Machine-learning estimates, not calculations

We ran ML-estimated HSE06 on substitutional Mo on the Al site as a nearest neighbour of Li on the Al sublattice in α-Al2O3 (remark: shallow levels aren't counted) and found that its -1/-2 thermodynamic level below the CBM is 2.76 eV.
When an O atom occupying a Si site next to P replacing a Si atom in silicon is calculated with ML-HSE06 (remark: shallow levels aren't counted), the distance of the 0/-1 level below the conduction band is 0.11 eV.
We ran ML-estimated HSE06 on the nearest-neighbour pair of F on the N sublattice and the Nb_Ga substitutional defect in wurtzite GaN (remark: shallow levels aren't counted) and found that its CBM-referenced depth of ε(+1/0) is 0.59 eV.
When a nearest-neighbor pair of Zr on the Hf site and a Ba atom occupying a Hf site in ferroelectric orthorhombic HfO2 is calculated with ML-predicted HSE06 (remark: shallow levels aren't counted), the distance of the +1/0 level below the conduction band is 5.35 eV.
When a Ca_Hf substitution next to the Zr vacancy in Hf0.5Zr0.5O2 in hafnia's polar orthorhombic form, with Hf and Zr in alternate (001) planes is calculated with ML-HSE06 (remark: shallow levels aren't counted), the distance of the -3/-4 level below the conduction band is 3.5 eV.
We ran surrogate HSE06 on the Se-on-O substitution with substitutional Ge on the Mg site as its nearest neighbour in rock-salt MgO (remark: shallow levels aren't counted) and found that its distance of the +4/+2 level below the conduction band is 6.47 eV.
When S occupying one N site adjacent to one As atom in place of a host N atom in wurtzite AlN is calculated with ML-predicted HSE06 (remark: shallow levels aren't counted), the +2/+1 transition level relative to the CBM (downward) is 4.62 eV.